Surrogate-model predictions

The Ni_Hf-Zr_Hf pair in monoclinic HfO2 (space group P21/c) was studied in surrogate HSE06, where its energy lowering upon pairing, Ni_Hf(0) + Zr_Hf(0) → Ni_Hf–Zr_Hf(0) equals 0.02 eV.